Properties predicted by machine learning for known or invented materials (not calculations).

When CdAlPS [R3m, No. 160] is calculated with ML-r2SCANh, the static dielectric constant is 9.0. We ran ML-r2SCAN+rVV10 on Sr$_{2}$CuSb$_{2}$ [C2/m, No. 12] and found that its plasma frequency is 0.58 eV. We ran ML-r2SCAN+rVV10 on Sb$_{18}$Si$_{18}$Se$_{64}$ glass (remark: a learned potential made the glass) and found that its Young's modulus E is 14.9 GPa. When cubic SrTe(100) covered by tetragonal ZnSiAs$_{2}$(110) is calculated with ML-r2SCAN+rVV10 with HSE06 band edges, the VBO (ZnSiAs$_{2}$ − SrTe) is 0.23 eV. We ran ML-r2SCAN+rVV10 on Y(0001) on B$_{2}$O$_{3}$(01−11) (trigonal boria type) (remark: this method failed a lab check) and found that its work of separation is 1.22 J m⁻². When the β-Al$_{1.5}$In$_{0.5}$O$_{3}$/β-Al$_{0.25}$In$_{0.25}$Ga$_{1.5}$O$_{3}$ heterojunction, pseudomorphic on β-Ga$_{2}$O$_{3}$(001) is calculated with an ML model of a dielectric-dependent hybrid with spin–orbit coupling (remark: this method failed a lab check), the CBO (β-Al$_{0.25}$In$_{0.25}$Ga$_{1.5}$O$_{3}$ − β-Al$_{1.5}$In$_{0.5}$O$_{3}$) is -0.77 eV. When antisite selenium on the gallium sublattice (SeGa) in AgGa$_{5}$Se$_{4}$S$_{4}$ [Pm, No. 6] (in the growth that favours it most) is calculated with ML-r2SCAN with HSE06 band edges (remark: further charges may be stable), the formation energy (E$_{F}$ = E$_{g}$/2) is 1.56 eV. We ran ML-RPBE on a (001) slab of CaGaAlSi [Cmcm, No. 63] and found that its Cl adsorption energy (RPBE) is -1.60 eV. When SrBe3 on amorphous HfO2 is calculated with ML-DFT-r2SCAN (remark: a learned potential made the glass), the unrelaxed W$_{sep}$ is 2.67 J m⁻². When tetragonal MgF$_{2}$(110) covered by cubic GaAs(110) is calculated with ML-r2SCAN+rVV10 with HSE06 band edges, the VBO (GaAs − MgF$_{2}$) is 6.37 eV. When Ti$_{2}$Ta$_{6}$W [P-3m1, No. 164] is calculated with ML-DFT-r2SCAN, the predicted band gap is 0.00 eV. When Sc$_{3}$FeC$_{4}$ on SiGe(001) is calculated with ML-DFT-r2SCAN, the interfacial energy per unit area (γ$_{int}$) is 0.23 J m⁻². When KBa2V2ZnF13 [P1] is calculated with ML-r2SCAN+U, the predicted band gap is 1.90 eV. We ran ML-DFT-r2SCAN on Ni$_{3}$RhGe$_{4}$ [Pm, No. 6] and found that its plasma frequency is 3.97 eV. We ran ML-DFT-HSE06 on C$_{11}$H$_{22}$INO$_{2}$ [P2$_{1}$, No. 4] and found that its electronic contribution to the dielectric constant is 2.53. We ran ML-r2SCAN+rVV10 on a (100) slab of Mn$_{2}$Pd$_{5}$Ge [Pbam, No. 55] and found that its work function Φ is 4.41 eV.